{"formula": "TeO2 (101) with a RbCl (110) overlayer", "xc": "ML-r2SCAN+rVV10 with HSE06 band edges", "valence band step from TeO2 to RbCl [eV]": -0.44}
{"formula": "GeS2", "sg": "I41/acd", "case": "Al on Ge's site", "xc": "ML-r2SCAN+rVV10 with HSE06 band edges", "remark": "further charges may be stable", "acceptor ionization energy (-1/0) [eV]": 0.96}
{"formula": "NaAl3", "sg": "P63/mmc", "xc": "ML-r²SCAN", "plasma energy [eV]": 6.54}
{"formula": "MgNbZn2", "sg": "P4/mmm", "xc": "ML-r²SCAN", "plasma energy [eV]": 4.63}
{"formula": "Ba4CaMg3S8", "sg": "Pc", "xc": "ML-r2SCAN+rVV10", "remark": "without LO-TO splitting", "highest Γ-point phonon frequency [1/cm]": 384}
{"formula": "Cs2KP", "sg": "P-4b2", "xc": "ML-GW (G0W0 from r2SCAN)", "estimated E_gap [eV]": 1.30}
{"formula": "Al0.875Ga0.125Sb/Zn0.5Cd0.1875Mg0.3125Te on InAs(001)", "xc": "ML-HSE06+SOC", "remark": "this method failed a lab check", "conduction band step from Al0.875Ga0.125Sb to Zn0.5Cd0.1875Mg0.3125Te [eV]": 0.01}
{"formula": "ordered W0.5Mo0.5S2", "sg": "Amm2", "case": "Nb_{W} defect", "xc": "ML-HSE", "remark": "further charges may be stable", "acceptor ionization energy (-1/0) [eV]": 0.09}
{"formula": "Sb(N3)3", "sg": "P-1", "xc": "ML-r2SCANh", "remark": "without LO-TO splitting", "highest Γ-point phonon frequency [1/cm]": 2288}
{"formula": "Mg2TaN3", "sg": "Cmc21", "case": "La_{Mg} defect", "xc": "ML-r2SCAN with HSE06 band edges", "remark": "further charges may be stable", "acceptor ionization energy (-1/0) [eV]": 3.92}
{"formula": "GdSi on Ge(111)", "xc": "ML-r2SCAN with HSE06 band edges", "remark": "this method failed a lab check; 4f levels left out", "barrier height Φ_Bn [eV]": 0.43}
{"formula": "Na28Co3CuBi8", "sg": "Pm", "xc": "ML-r²SCAN", "estimated E_gap [eV]": 0.13}
{"formula": "K2Rb4NaY3In2Cl18", "sg": "Fm-3m", "xc": "ML-HSE", "high-frequency dielectric constant": 2.65}
{"formula": "SrMoO4", "sg": "I41/a", "case": "Cl_{O} defect", "xc": "ML-HSE", "remark": "further charges may be stable", "charge-state transition level (0/+1) referenced to the VBM [eV]": 3.42}
{"formula": "Ca5CrSn6", "sg": "C2/m", "xc": "ML-r²SCAN", "estimated E_gap [eV]": 0.00}
{"formula": "KAuO2 (010) with a PbZrO3 (001) overlayer", "xc": "ML-r2SCAN+rVV10 with HSE06 band edges", "valence band step from KAuO2 to PbZrO3 [eV]": 0.50}
{"formula": "Cd6Ag2AsS6O2", "sg": "P1", "case": "neutral Va_{Cd} defect, μ_Cd at the Cd-rich limit", "xc": "ML-r2SCAN+rVV10", "E_f [eV]": 1.24}
{"formula": "MgMnSiO4", "sg": "Cmcm", "case": "(001) surface, from the bulk band edges", "xc": "ML-r2SCAN+U", "ionization potential (IP) [eV]": 5.50}
{"formula": "NbCoSi", "sg": "Pnma", "case": "neutral Nb vacancy, Nb-rich", "xc": "ML-r²SCAN", "E_f [eV]": 4.01}
{"formula": "amorphous Ge20Ga5S54Te21", "xc": "ML-HSE", "remark": "a learned potential made the glass", "estimated band gap (tail states excluded) [eV]": 2.10}
{"formula": "Ba2Co", "sg": "R-3m", "case": "(01-15) surface", "xc": "ML-RPBE", "E_ads of OH (RPBE) [eV]": -1.75}
{"formula": "CaYIn4O8", "sg": "R3", "xc": "ML-r²SCAN", "bulk modulus [GPa]": 139}
{"formula": "R-3m Bi4Se3(0001) on P42/mnm TiO2(100)", "xc": "ML-r2SCAN+rVV10 with HSE06 band edges", "remark": "this method failed a lab check", "barrier height Φ_Bn [eV]": 0.45}
{"formula": "PbZrO3–SrZrxHf1−xO3 (x = 0.75) heterointerface, pseudomorphic on NaNbO3(001)", "xc": "an ML model of a dielectric-dependent hybrid+SOC", "remark": "this method failed a lab check", "conduction band step from PbZrO3 to SrZr0.75Hf0.25O3 [eV]": 1.47}
{"formula": "AuSn (10-10)/Nb5N6 (10-10) stack", "xc": "ML-r2SCAN+rVV10", "remark": "this method failed a lab check", "W_sep [J/m²]": 2.31}
{"formula": "Fm-3m HfN(100) on F-43m GaAs(110)", "xc": "ML-r2SCAN+rVV10 with HSE06 band edges", "remark": "this method failed a lab check", "barrier height Φ_Bn [eV]": 1.03}
{"formula": "Dy2CuO4", "sg": "Cmce", "case": "(201)-oriented surface", "xc": "ML-r²SCAN", "remark": "4f levels left out", "ionization potential (IP) [eV]": 5.41}
{"formula": "Ti2AgCo", "sg": "Cmcm", "xc": "ML-r²SCAN", "shear modulus [GPa]": 47.5}
{"formula": "amorphous Ho0.8Al0.2O0.76Ta0.76/1L WSe2", "xc": "ML-r2SCAN with hybrid band edges", "remark": "a learned potential made the glass; this method failed a lab check; 4f levels left out", "conduction band step from WSe2 to Ho0.8Al0.2O0.76Ta0.76 [eV]": 1.82}
{"formula": "Cr2InSe", "sg": "P63/mmc", "case": "(10-11)-oriented surface", "xc": "ML-r²SCAN", "work function [eV]": 4.09}
{"formula": "CoPt2O6", "sg": "P-31m", "case": "(10-11)-oriented surface", "xc": "ML-r²SCAN", "surface energy per unit area [J/m²]": 1.18}
{"formula": "ordered GaAs0.5P0.5", "sg": "I-42d", "case": "(100)-oriented surface, from the bulk band edges", "xc": "ML-r²SCAN", "ionization potential (IP) [eV]": 5.19}